Machine-learning estimates, not calculations

ML-estimated HSE06 run on β-Si3N4, Fe at an interstitial site and one Si atom in place of a host N atom side by side finished: association energy for Si_N(-1) + Fe_i(0) → Si_N–Fe_i(-1) = 0.88 eV
estimated HSE06 run on diamond cubic Si (Fd-3m), one Pd atom in place of a host Si atom next to Pd substituting for Si finished: complex binding energy with E_F at mid-gap = 1.27 eV
surrogate HSE06 run on monoclinic ZrO2 (P21/c), N_O-V_Zr pair finished: binding energy evaluated at mid-gap = 0.99 eV
ML-estimated HSE06 run on beta-Ga2O3, Ga_i interstitial beside interstitial C finished: defect-pair binding energy for C_i(+1) + Ga_i(+3) → C_i–Ga_i(+4) = -0.85 eV
ML-predicted HSE06 run on InGaZnO4 (P2/m), nearest-neighbour configuration of B substituting for Ga and F on the O sublattice, an ordered alloy finished: association energy for B_Ga(0) + F_O(+1) → B_Ga–F_O(+1) = 0.52 eV
surrogate HSE06 run on bixbyite In2O3 (Ia-3), extra, interstitial Cl atom beside Fe on the In site finished: binding energy associated with Fe_In(-1) + Cl_i(+1) → Fe_In–Cl_i(0) = 0.92 eV
estimated HSE06 run on corundum (Al2O3), complex of the Na_i defect and Br at a site normally held by O at nearest-neighbour separation finished: binding energy (positive if they attract) (Br_O(-1) + Na_i(+1) → Br_O–Na_i(0)) = 1.19 eV
surrogate HSE06 run on cubic BN, Ga on B's site next to Nb on B's site finished: binding energy (positive if they attract) (Fermi level at mid-gap) = 0.2 eV
estimated HSE06 run on 2H-WS2 (P63/mmc), F_S substitution next to Y at a W site finished: fixed-charge binding energy for F_S(0) + Y_W(-1) → F_S–Y_W(-1) = 2 eV
ML-estimated HSE06 run on wurtzite ZnO, substitutional S on the O site paired with C on the Zn sublattice at nearest-neighbour distance finished: binding energy (positive if they attract) (Fermi level at the valence band's top) = 0.64 eV
ML-HSE06 run on ferroelectric orthorhombic HfO2, interstitial Na atom adjacent to Al substituting for Hf finished: binding energy at E_F = the host's own trapped hole's level = 0.39 eV
surrogate HSE06 run on α-quartz SiO2, P_O-Li_i complex finished: fixed-charge binding energy (q = +1) = 0.24 eV